ML estimates for real and hypothetical materials

ML-DFT (r2SCAN) gives K2EuWO4(VO4) [Ibca, no. 73] a spacing between the uppermost valence band and the next one of like spin of 0.000 eV.

ML-r2SCAN+U predicts that CuMg2WO6 (copper magnesium tungsten oxide) [P1, no. 1] has a paramagnetic Curie temperature θp of -1 K.

ML-DFT (r2SCAN) gives La2PdRhP2O2 [P-4m2] an elastic stiffness constant C13 of 72 GPa.

ML-r2SCAN+rVV10 with HSE06 band edges predicts that Rb2O(100) deposited on cubic CdS(110) has a CBM of Rb2O relative to CdS of 2.40 eV.

ML-DFT (r2SCAN) gives KYbF4 (potassium ytterbium fluoride) [I41/a, no. 88] (T/K = 300) a volumetric specific heat at constant volume of 2.56 MJ/(m³ K).

ML-r2SCAN+rVV10 gives the (0001) face of BaZn2Sb2 (barium zinc antimonide) [P-3m1, no. 164] an isotropic surface stress f (tensile positive) of 0.15 N/m.

ML-r2SCAN+rVV10 predicts that Eu3Bi2Sb (europium bismuth antimonide) [Cmcm, no. 63] has a longitudinal acoustic velocity of 2.88 km/s.

ML-r2SCAN+rVV10 gives Sr2MgSb2 (strontium magnesium antimonide) [Ibam, no. 72] an energy offset between the first and second valence bands of 0.091 eV.

ML-r2SCAN+rVV10 and r2SCAN gives BaAgAs (barium silver arsenide) [P63/mmc, no. 194] a hole-polaron binding energy Eb of 7.1 meV.

ML-r2SCAN+rVV10 and r2SCAN predicts that C22H40N4 [P-1, no. 2] has a hole-polaron binding energy Eb of 158 meV.

ML-DFT (r2SCAN) gives ZnCu2NiSe2S2O16 [C2/c, no. 15] an estimated rate of change of the minimum vertical gap with the natural logarithm of volume of 0.08 eV.

ML-DFT (r2SCAN) gives a neutral vacant O site in bixbyite Dy2O3 (remark: 4f moments left out) a ΔM_tot per vacancy of 0.001 Bohr magnetons.

ML-DFT (r2SCAN) predicts that Ca3Si6Mo20C4 [P4/mmm] has an interband ε2 at 5 eV of 10.3.

ML-hybrid DFT (HSE06) predicts that a substitutional Zr impurity at the La site in LaZnAsO [P4/nmm, no. 129] (remark: further charges may be stable) has a donor ionization energy (+/0) of 0.05 eV.

ML-DFT (r2SCAN) predicts that Hf4B2AsTe [Pmma, no. 51] has an interband ε2 at 1 eV of 17.4.

ML-HSE06, on the structure from r2SCAN, of the electrons alone, at long wavelengths gives In15PtSeO29 [C2/m] an index of refraction of 2.14.